Rough figures, taken from calculations and perturbed at random

monoclinic HfO2, substitutional Y on the Hf sublattice beside Sr at a Hf site by approximate HSE06 → fixed-charge binding energy for Sr_Hf(-2) + Y_Hf(-1) → Sr_Hf–Y_Hf(-3) -0.49 eV
baddeleyite (ZrO2), one H atom in an interstitial position and the O vacancy on neighbouring sites by approximate HSE06 → energy lowering upon pairing, v_O(-1) + H_i(-1) → v_O–H_i(-2) 0.52 eV
silicon, Zn-on-Si substitution directly beside the Cu_i defect by approximate HSE06 → binding energy (positive if they attract) (Zn_Si(-2) + Cu_i(+1) → Zn_Si–Cu_i(-1)) 1.49 eV
alpha-quartz SiO2 (space group P3221), B on Si's site next to interstitial Na by approximate HSE06 → pair binding energy (B_Si(0) + Na_i(+1) → B_Si–Na_i(+1)) 0.46 eV
zinc-blende SiGe (space group F-43m), B substituting for Si paired with one Sb atom in place of a host Si atom at nearest-neighbour distance, an ordered alloy by approximate HSE06 (remark: B_Si(-1) can rearrange into a lower defect) → binding energy evaluated at mid-gap 0.47 eV
β-Si3N4, Mg on Si's site next to Si on N's site by approximate HSE06 → equilibrium binding energy at mid-gap 1.39 eV
rutile TiO2, interstitial H next to the Nb-on-Ti substitution by approximate HSE06 (remark: sensitive to the host's soft mode) → binding energy of the 0 complex -0.29 eV
4H-SiC, O_C-F_i pair by approximate HSE06 → binding energy (positive if they attract) (O_C(+2) + F_i(-1) → O_C–F_i(+1)) 3.08 eV
bixbyite In2O3, Ga-on-In substitution and Hf at a site normally held by In on neighbouring sites by approximate HSE06 → neutral-state association energy -0.18 eV
HfZrO4 (space group Pc), Al_Zr substitutional defect adjacent to a single H interstitial, an ordered alloy by approximate HSE06 → pair binding energy (Al_Zr(0) + H_i(+1) → Al_Zr–H_i(+1)) -0.02 eV
wurtzite GaN (space group P63mc), complex of Ca on the Ga site and Zn substituting for Ga by approximate HSE06 → complex binding energy, Ca_Ga(-1) + Zn_Ga(-1) → Ca_Ga–Zn_Ga(-2) -0.27 eV
In0.5Ga0.5As, with In and Ga in alternate (001) planes (the real alloy is mostly random), 1NN complex of Sn on the In sublattice with a vacancy on the Ga sublattice by approximate HSE06 (remark: Sn_In–v_Ga can rearrange into a lower defect; v_Ga can rearrange into a lower defect) → binding energy (attraction positive) for Sn_In(+1) + v_Ga(-3) → Sn_In–v_Ga(-2) 1.23 eV
beta-Ga2O3, S on O's site next to interstitial O by approximate HSE06 → binding energy, neutral complex from neutral partners 1.58 eV
alpha-Al2O3 (space group R-3c), Ca on Al's site next to Ge on Al's site by approximate HSE06 → complex binding energy for total charge +2 0.36 eV
zinc-blende GaAs, Si on the Ga sublattice directly beside Cu substituting for Ga by approximate HSE06 → binding energy (positive if they attract) (Fermi level at the conduction band's bottom) 0.37 eV
Ge-I, complex of Al substituting for Ge and Si on the Ge site by approximate HSE06 → energy released by the reaction Al_Ge(-1) + Si_Ge(0) → Al_Ge–Si_Ge(-1) 0.05 eV
zinc-blende GaP, Cd substituting for Ga immediately neighbouring an empty Ga lattice site by approximate HSE06 (remark: Cd_Ga–v_Ga can rearrange into a lower defect; v_Ga can rearrange into a lower defect) → pair binding energy at total charge -2 0.16 eV
quartz-type GeO2, Al at a Ge site paired with a H interstitial by approximate HSE06 → stabilization energy of the pair in Al_Ge(0) + H_i(+1) → Al_Ge–H_i(+1) 0.71 eV
diamond, Mg substituting for C as a nearest neighbour of substitutional S on the C site by approximate HSE06 → binding energy (positive if they attract) (Mg_C(-1) + S_C(+2) → Mg_C–S_C(+1)) 4.05 eV
cubic Y2O3 (space group Ia-3), substitutional Ca on the Y site in the first coordination shell of F occupying one O site by approximate HSE06 → binding energy with the Fermi level at the conduction band's bottom -0.35 eV
Si2N2O (space group Cmc21), complex of the N vacancy and a Si vacancy by approximate HSE06 (remark: v_N–v_Si can rearrange into a lower defect; v_N can rearrange into a lower defect; a lower state of v_Si(+1) may be missing; v_Si can rearrange into a lower defect) → binding energy (positive if they attract) (v_N(+1) + v_Si(+1) → v_N–v_Si(+2)) 2.36 eV
zincite (ZnO), 1NN complex of Li at a site normally held by Zn with Li on the Zn sublattice by approximate HSE06 (remark: a level of Li_Zn(0) may be missing; Li_Zn probably holds its hole too weakly here) → fixed-charge binding energy for Li_Zn(-1) + Li_Zn(0) → Li_Zn–Li_Zn(-1) 0.23 eV